Machine-learning estimates, not calculations

* corundum alumina (space group R-3c), interstitial Zn (Zn_i) diffusion, charge state 0: ML-predicted r2SCAN migration barrier 1.48 eV
* monoclinic ordered Hf0.5Zr0.5O2 (space group Pc), Cu_i–Ca_Zr center, ordered mixed crystal: ML-HSE06 (remark: shallow levels aren't counted) transition level above valence band (+2/+1) 0.71 eV
* monoclinic zirconia, Y_Zr–Mg_Zr center: surrogate HSE06 (remark: shallow levels aren't counted) transition level above valence band (-1/-3) 1.7 eV
* monoclinic hafnium oxide, N_O–N_O center: ML-HSE06 (remark: shallow levels aren't counted) transition level below conduction band (+3/+2) 3.66 eV
* zinc-blende InP (space group F-43m), N on P's site next to interstitial F: ML-predicted HSE06 binding energy (positive if they attract) (between neutral defects) 0.45 eV
* hexagonal gallium nitride, Mn_i–F_N center: ML-predicted HSE06 (remark: shallow levels aren't counted) transition level above valence band (+3/+2) 0.99 eV
* cubic indium oxide, Na_In–Al_In center: estimated HSE06 binding energy (positive if they attract) (Al_In(+1) + Na_In(0) → Al_In–Na_In(+1)) 0.78 eV
* TaN (space group P-6m2), Li migration by the vacancy mechanism, WC-type, on N's site, paired with a vacancy of N: ML-r2SCAN migration barrier 4.13 eV
* cubic Sc2O3 (space group Ia-3), Al on Sc's site next to Cd on Sc's site: ML-HSE06 binding energy (positive if they attract) (Al_Sc(0) + Cd_Sc(-1) → Al_Sc–Cd_Sc(-1)) 0.16 eV
* monoclinic IGZO (space group P2/m), F_i–Be_i center, ordered mixed crystal: ML-HSE06 binding energy (positive if they attract) (Be_i(+2) + F_i(-1) → Be_i–F_i(+1)) 1.28 eV
* diamond-cubic Ge (space group Fd-3m), Si on Ge's site next to interstitial N: ML-HSE06 binding energy (positive if they attract) (Si_Ge(0) + N_i(-1) → Si_Ge–N_i(-1)) 0.54 eV
* tetragonal hafnium silicate (space group I4_1/amd), vanadium interstitial complexed with Ga substituting for Si: ML-HSE06 binding energy (positive if they attract) (Ga_Si(-1) + vanadium_i(-1) → Ga_Si–vanadium_i(-2)) 0.16 eV
* 2H-tungsten diselenide, Ni_i–Nb_W center: surrogate HSE06 binding energy (positive if they attract) (Fermi level at mid-gap) 0.5 eV
* ZnS (space group F-43m), Pd migration by the interstitial mechanism, zinc-blende, charge +2: ML-estimated r2SCAN migration barrier 0.69 eV
* cubic boron nitride, Fe_i–Ge_B center: ML-estimated HSE06 (remark: shallow levels aren't counted) transition level above valence band (+3/+2) 0.66 eV
* rutile tin dioxide, Na_i–Nb_Sn center: estimated HSE06 binding energy (positive if they attract) (between neutral defects) -0.25 eV